Estimates, from a fitted model

For each compound: ML-estimated band gap [electron-volts]; ML-estimated volume modulus [GPa]
EuCuAl10H10 (Pbcm) 1.28 49.7
S$_{1.2}$Cu$_{0.8}$PbO$_{2}$ 1.66 47.7
AlKTe$_{2}$ 2.66 20.0
Cu2ZnSn0.43Ge0.57S4 1.82 78
Os$_{2}$InNaO$_{6}$ 0.05 171
Pr$_{3}$TeBr$_{3}$O$_{6}$ 3.39 78
Ga2.8B1.2C (R-3m) 1.26 132
Ba$_{0.92}$Si$_{0.08}$Te 2.62 32.7
SSe$_{2}$Y$_{2}$ 2.38 64
Cr4Pb7O13 1.86 68
Ge0.81Sn0.19 0.44 70
BiHf$_{2}$KS$_{2}$O$_{12}$ 4.07 67
Cs$_{2}$AgBiBr$_{4.43}$Cl$_{1.57}$ 2.36 24.1
Pr$_{2}$FeSe$_{2}$O$_{2}$ 1.26 80
Bi$_{2}$CrCl$_{2}$O$_{11}$ 2.95 36.5
NaGaGe3Te8 0.94 22.3
CaCu3Ti4S12 0.35 92
EuNd$_{2}$Se$_{4}$ (I-43d, no. 220) 1.43 67
Bi$_{2}$CaGe$_{2}$O$_{8}$ 3.66 69
Li$_{3}$In$_{3}$Se$_{8}$Si 2.46 31.2
Rb2LiSb (Fm-3m) 1.24 14.8
GaCd$_{2}$AgTe$_{4}$ 1.17 40.2
Cs$_{2}$PS$_{3}$ 3.82 14.9
Cu$_{1.04}$Bi$_{0.96}$O 0.83 46.2